Surrogate-model predictions

We ran estimated DFT-HSE06 on Be at the Si position adjacent to Ga at the C position (BeSi–GaC) in 4H-SiC [No. 186] and found that its binding energy for Be_Si⁰ + Ga_C²⁺ → (Be_Si-Ga_C)²⁺ (> 0 is attractive) is 2.95 eV.
We ran ML-predicted DFT-HSE06 on In at the Mo position adjacent to Si at the Mo position (InMo–SiMo) in 2H-MoS2 (remark: shallow levels aren't counted) and found that its charge-state transition level (2-/3-) referenced to the VBM is 1 eV.
We ran estimated DFT-HSE06 on Be at the Ga position adjacent to antisite O on the In sublattice (BeGa–OIn) in InGaZnO4 (indium gallium zinc oxide) [No. 10] (ordered mixed crystal) and found that its binding energy for Be_Ga⁻ + O_In⁰ → (Be_Ga-O_In)⁻ (> 0 is attractive) is 0.35 eV.
When Sc at the Al position adjacent to a native O interstitial (Sc_Al–O_i) in corundum (Al2O3) is calculated with ML-estimated DFT-HSE06 (remark: shallow levels aren't counted), the charge-state transition level (+/0) referenced to the VBM is 1.2 eV.
We ran estimated DFT-HSE06 on Ge on Zr's site next to Se on O's site in HfZrO4 [Pc] (an ordered alloy) and found that its binding energy for Ge_Zr⁰ + Se_O⁰ → (Ge_Zr-Se_O)⁰ (> 0 is attractive) is 1.22 eV.
When interstitial F next to interstitial N in wurtzite GaN [P63mc] is calculated with estimated DFT-HSE06 (remark: shallow levels aren't counted), the charge-state transition level (+/0) referenced to the VBM is 1.12 eV.
We ran ML-predicted DFT-r2SCAN on vacancy-mediated Mn diffusion on the N sublattice in TiN (titanium nitride) and found that its migration barrier is 3.63 eV.
We ran ML-DFT-HSE06 on Cl at the O position adjacent to S at the O position (ClO–SO) in monoclinic ZrO2 [No. 14] (remark: shallow levels aren't counted) and found that its charge-state transition level (+/0) referenced to the VBM is 4.82 eV.
We ran estimated DFT-HSE06 on As at the N position adjacent to a Be interstitial defect (As_N–Be_i) in AlN (aluminum nitride) (remark: shallow levels aren't counted) and found that its charge-state transition level (2+/0) referenced to the VBM is 3.79 eV.
When Ca on Hf's site next to Mo on Hf's site in monoclinic HfO2 [P21/c] is calculated with ML-estimated DFT-HSE06, the binding energy for Ca_Hf²⁻ + Mo_Hf²⁺ → (Ca_Hf-Mo_Hf)⁰ (> 0 is attractive) is 1.17 eV.
We ran estimated DFT-HSE06 on Ba at the Y position adjacent to Fe at the Y position (BaY–FeY) in bixbyite Y2O3 and found that its binding energy for EF at midgap (> 0 is attractive) is 0.4 eV.
When Sb on Sn's site next to interstitial Co in rutile SnO2 [P42/mnm] is calculated with surrogate DFT-HSE06 (remark: shallow levels aren't counted), the charge-state transition level (3+/2+) referenced to the VBM is 1.63 eV.